Surrogate-model predictions

R-3m Bi2Te3(0001) on P4/nmm BiOF(001) by ML-predicted r²SCAN+rVV10 → work of separation 0.3 J/m²
tetragonal BaAu₂O₄(112)/hexagonal CdSe(101̄0) by ML-predicted r²SCAN+rVV10 → work of separation 1.6 J/m²
WC-type MoP(101̄1)/orthorhombic CaBr₂(010) by ML-predicted r²SCAN+rVV10 (remark: this method failed a lab check: work of separation) → work of separation 0.9 J/m²
Al₃Sc(111)/MoN(101̄1) by ML-predicted r²SCAN+rVV10 (remark: this method has passed no lab check, and failed one on pairs that react) → work of separation 3.4 J/m²
P4/mmm CuAu(101) on I41/amd YSi2(001) by ML-predicted r²SCAN+rVV10 → work of separation 2.4 J/m²
cubic BaSnO₃(110)/pyrite-type PtAs₂(100) by ML-predicted r²SCAN+rVV10 → work of separation 1.2 J/m²
rhombohedral Y₂C(0001)/tetragonal Hf₃Te₂(001) by ML-predicted r²SCAN+rVV10 → work of separation 1.5 J/m²
I-42m V3S(110) on I41md NbP(001) by ML-predicted r²SCAN+rVV10 → work of separation 3.8 J/m²